formula & symmetry & theory & remark & result \\
\hline
Li$_{3}$RuO$_{3}$Se & No. 161 & ML-DFT (r2SCAN) & - & mean electron effective mass 2.8 electron masses \\
junction between AlAs$_{1-x}$Sb$_{x}$ (x = 0.3125) and In$_{0.6875}$Ga$_{0.3125}$As$_{0.75}$Sb$_{0.25}$ (substrate: AlP(001)) & - & ML-HSE06 + spin-orbit coupling & this method failed a lab check & hole barrier from the first layer into the second -0.58 eV \\
amorphous As$_{12}$S$_{16}$Sb$_{8}$Se$_{64}$ & - & ML-r2SCAN+D3 & a learned potential made the glass & formation energy 0.02 eV/atom \\
junction between In$_{0.625}$Al$_{0.375}$As$_{0.25}$P$_{0.75}$ and In$_{0.375}$Ga$_{0.625}$As$_{0.75}$Sb$_{0.25}$ (substrate: GaP$_{0.5}$Sb$_{0.5}$(001)) & - & ML-HSE06 + spin-orbit coupling & this method failed a lab check & electron barrier from the first layer into the second -0.55 eV \\
Hf$_{5}$Mg$_{2}$Si$_{3}$Te$_{2}$O$_{24}$ & No. 2 & ML-HSE06, on the structure from HSEsol & - & electronic permittivity in HSE06 3.46 \\
W(110) on top of corundum-type Ga$_{2}$O$_{3}$(11−20) & - & ML-r2SCAN+rVV10 with HSE06 band edges & - & electron barrier 0.45 eV \\
Y$_{3}$AsSe$_{2}$ & No. 71 & ML-DFT (r2SCAN) & - & predicted band gap 0.00 eV \\
Ti$_{5}$WAl$_{2}$(111) surface & No. 139 & ML-DFT (r2SCAN) & - & work function 3.87 eV \\